Formula & Method & Grain-boundary segregation free energy ΔG_seg [eV] \\
\hline
Au(Hf) alloy at 700 K & ML-r²SCAN & -0.16 \\
B in Pd at 500 K & ML-r²SCAN & -0.37 \\